Surrogate-model predictions

Q: What does ML-r2SCAN+rVV10 give for the interface between Ce (111) and Al-terminated V₂AlC (0001) (remark: this method has passed no lab check, and failed one on pairs that react)?
A: The work of separation W_sep is 2.63 J m⁻².